ML estimates for possibly hypothetical materials (not simulated directly)

compound, space group, case, theory, median phonon MFP for thermal transport [nm]
ordered Cd₀.₅Zn₀.₅SiN₂, "I4̄, No. 82", for T = 300 K, ML-r²SCAN, 338
SiTeSe, "C2/m, No. 12", for T = 300 K, ML-r²SCAN+rVV10, 13
ordered Sn₀.₇₅Ge₀.₂₅Se, "I4/m, No. 87", for T = 300 K, ML-r²SCAN+rVV10, 8
La₃CuGeTe₇, "P6₃, No. 173", for T = 300 K, ML-r²SCAN+rVV10, 39
NaIrF5, C2/c, at 300 K, ML-r²SCAN, 5
Pt(SeO₄)₂, "C2/m, No. 12", for T = 300 K, ML-r²SCAN+rVV10, 15
lanthanum chromium borate (LaCr₃(BO₃)₄), "Pnma, No. 62", for T = 300 K, ML-r²SCAN+U, 34
Lu₂OS₂, "Cmc2₁, No. 36", for T = 300 K, ML-r²SCAN, 39
Ca2AlGeAs, P21/m, at 300 K, ML-r²SCAN, 17
ZrZn3Hg2F14, P2/c, at 300 K, ML-r²SCAN, 7
La₄Mn₂V₂Ni₂O₁₇, "P1̄, No. 2", for T = 300 K, ML-r²SCAN+U, 37
AlSnF₇, "P2₁, No. 4", for T = 300 K, ML-r²SCAN, 12
CaTi₂O₅, "R3̄c, No. 167", for T = 300 K, ML-r²SCAN, 11
ordered Ba₀.₅Sr₀.₅ZnF₄, "I4̄, No. 82", for T = 300 K, ML-r²SCAN, 6
Bi₂OS₂, "P2₁/c, No. 14", for T = 300 K, ML-r²SCAN, 22
C₃₀H₃₂Cl₂Cu₂N₆O₂S₂, "C2/m, No. 12", for T = 300 K, ML-r²SCAN, 10